Estimated by a model fitted to DFT

## half-Heusler NbFeSb(110) covered by rhombohedral CuRhO2(01-12)
ML-r2SCAN+rVV10 results
ideal work of separation (W_sep): 2.81 J/m^2

## Fd-3m HfW2(111) on F-43m BeSe(110)
ML-r2SCAN+rVV10 results
remark: this method failed a lab check: work of separation
ideal work of separation (W_sep): 2.1 J/m^2